Compound  Space group  Theory  Mean sound speed [km/s]
SmRhIn  P-62m, no. 189  ML-DFT-r2SCAN  2.1
BaAlGe  P-6m2, no. 187  ML-DFT-r2SCAN  3.1
BaSr3  P4/mmm, no. 123  ML-DFT-r2SCAN  1.6
Tb3Mo2Ni  P4/mmm, no. 123  ML-DFT-r2SCAN  2.3
Mn2Fe3Cu16Pt24  R-3m, no. 166  ML-DFT-r2SCAN  2.4
DyCr2Ge2  I4/mmm, no. 139  ML-DFT-r2SCAN  3.1
Ca5Si  P4/mmm  ML-DFT-r2SCAN  3.3
SmTa7O19  P-6c2  ML-DFT-r2SCAN  2.8
NiMn2V3(TeO4)6  R3, no. 146  ML-r²SCAN+U  3.1
Ca2RuGa3  Cm, no. 8  ML-DFT-r2SCAN  2.8
Ru4Ag3Bi  R-3m, no. 166  ML-DFT-r2SCAN  2.1
Y2ScTaAs2O10  C2/m, no. 12  ML-DFT-r2SCAN  3.4